Surrogate-model predictions

Ce (001) on a NaF (110) (rock salt structure) substrate was studied in surrogate r2SCAN+rVV10 (remark: this method failed a lab check: a work of adhesion's change between two substrates), where its work of separation equals 0.76 J/m².
TiTe2 (0001) on a VTc (111) substrate was studied in surrogate r2SCAN+rVV10, where its work of separation equals 1.86 J/m².
ZrN (100) on a hexagonal MoS2 (0001) substrate was studied in surrogate r2SCAN+rVV10 (remark: this method failed a lab check: work of separation), where its work of separation equals 1.11 J/m².
Within surrogate r2SCAN+rVV10, TmMg (100) on a VB (010) substrate is found to have a work of separation of 3.44 J/m².
Within surrogate r2SCAN+rVV10, Ti2InN (0001) on a CoSn (10-10) substrate is found to have a work of separation of 4.29 J/m².
Within surrogate r2SCAN+rVV10, I4/mmm In(101) on Fm-3m YSb(100) is found to have a work of separation of 0.81 J/m².
Pb (100) on a Fe (111) substrate was studied in surrogate r2SCAN+rVV10, where its work of separation equals 2.38 J/m².
Hf(0001) on HfSi2(101) (C49 structure) was studied in surrogate r2SCAN+rVV10 (remark: this method has passed no lab check, and failed one on pairs that react), where its work of separation equals 3.84 J/m².
Rh (111) on a Sr3V2O8 (0001) substrate was studied in surrogate r2SCAN+rVV10 (remark: this method failed a lab check: work of separation), where its work of separation equals 0.78 J/m².
Within surrogate r2SCAN+rVV10, Pd2Si (10-10) on a Nb5B6 (010) substrate is found to have a work of separation of 4.08 J/m².
Within surrogate r2SCAN+rVV10, NbTe2 (10-1) on a Ru (0001) substrate is found to have a work of separation of 1.81 J/m².
SmRh (111) on a PbO (100) substrate was studied in surrogate r2SCAN+rVV10 (remark: this method failed a lab check: work of separation), where its work of separation equals 1.21 J/m².
Within surrogate r2SCAN+rVV10, NiAl (110) on a SrMoO3 (110) (cubic perovskite structure) substrate (remark: this method has passed no lab check, and failed one on pairs that react) is found to have a work of separation of 1.49 J/m².
LaH2 (111) on a NdOBr (001) substrate was studied in surrogate r2SCAN+rVV10 (remark: this method failed a lab check: work of separation), where its work of separation equals 0.48 J/m².
Within surrogate r2SCAN+rVV10, HoTe (100) on a WN (10-12) substrate is found to have a work of separation of 2.33 J/m².
Within surrogate r2SCAN+rVV10, PtCoO2 (01-12) on an Ir3Si4 (100) substrate is found to have a work of separation of 2.64 J/m².